These calculated values have been blurred a little, so none is exact.

The E$_{rel}$ (Ga site, GaAs interior, main interface site = 0) that approximate DFT-r2SCAN assigns to Zn in place of Al or Ga at the interface of AlAs on GaAs(001) (1.56×10¹⁴ per cm²) is 0.0 eV.
Evaluating the solute segregation energy ΔE$_{seg}$ referenced to a bulk-like site in Si for N in place of Ge or Si at the interface of Ge on Si(110) (1.59×10¹⁴ per cm²) (remark: another sort of site lies lower) with approximate DFT-r2SCAN gives -0.1 eV.
Question: For Sn on Ge's site next to a vacancy of Si in zinc-blende SiGe (F-43m, an ordered alloy), what is the (0/−1) CTL above the VBM in approximate DFT-r2SCAN? Answer: about 0.3 eV.
Property: 3D migration energy barrier E$_{m}$; system: O migration by the interstitial mechanism in CdTe (F-43m, zinc-blende, charge -2) (remark: The lowest form's or the saddle's largest moves, in the smaller cell and then in HSE06, add up to over 0.8 Å, so HSE06's value is less sure); approximate DFT-HSE06 value: about 2.12 eV.
Modelling B for Si in plane 4 (site 2, with 3 Ge and 1 Si as neighbours) at a contact of amorphous Ti0.33(Si,Ge)0.67 on Si0.5Ge0.5, sample 4 with approximate r²SCAN (VASP, relaxed), one finds that the change in n-type Schottky barrier height is about 0.61 eV.
Next is a PtSSe/PtTe$_{2}$ heterobilayer, where approximate r²SCAN+rVV10 with HSE06 band edges puts the conduction band discontinuity ΔE$_{c}$ (positive if higher in PtSSe) at 0.21 eV.
The approximate DFT-HSE06 number for the (+2/+1) CTL below the CBM of the O interstitial neighboring substitutional P on the Si site (O$_{i}$–P$_{Si}$) in 4H-SiC (remark: at or just beyond a band edge in HSE06) is 2.98 eV.
